crystal  symmetry  theory  shear modulus [GPa]
Nb4AuAlC2  P-6m2  ML-r²SCAN  98
La2Cu2Al  Immm  ML-r2SCAN+rVV10  19.1
HgTeO2F2  Cmcm  ML-r²SCAN  13.4
Ti4AuSbN2  P-6m2  ML-r2SCAN+rVV10  72
Ta4Pd  P222  ML-r²SCAN  67
LiCuO2  Cmcm  ML-r2SCAN+U  37.1
InSb5RuSe  Fmmm  ML-r2SCAN+rVV10  35.1
C10H6La4O5Zn  P-1  ML-r2SCAN+rVV10  35.6
C10H16Cl6In2P2  Pm  ML-r2SCAN+rVV10  4.63
Zr3ZnC  F-43m  ML-GGA-PBEsol  70
BaCa2MnSeS3  P-1  ML-r2SCAN+rVV10  27.9
Li2HfV2SiO8  P-1  ML-r2SCAN+U  73
MnCoB8  P2/m  ML-GGA-PBEsol  213
CsRh4Ge3  R-3m  ML-r2SCAN+rVV10  32.6
CaYCuTeS2  Cmcm  ML-r2SCAN+rVV10  24.6
KPt8Hf14  P-1  ML-r2SCAN+rVV10  39.3